In place of calculations or measurements, all entries below give a machine-learned model's estimate of what the named method would yield. Some random noise has been added.

The surrogate HSE06 value of the binding energy (energy released when two neutral defects form a neutral pair) for the La_Si substitutional defect in the first coordination shell of one Ag atom in place of a host Si atom in SiGe, ordered as zinc blende (the real alloy is random) is 1.03 eV.
The surrogate r2SCAN+rVV10 functional places the relaxed separation work (lower of the values for leaving the impurity on the film or on the substrate) for C40-type NbSi2(0001) covered first with 10.1 O atoms per square nanometre and then with In(101) (remark: this method has passed no lab check, and failed one on pairs that react) at 0.9 J/m².
We report the surrogate r2SCAN relaxed work of separation for Sn(100) on Ni2B(101) (CuAl2 structure) with 1.4e15 atoms/cm² of F trapped beneath the film (remark: not checked against measurements) as 0.68 J/m2.
For the Mg2Bi2V complex in Si (Fd-3m), the total complex binding energy (summed formation energies of the neutral constituents minus that of the neutral cluster) at the surrogate HSE06 level of theory is 6.9 eV.
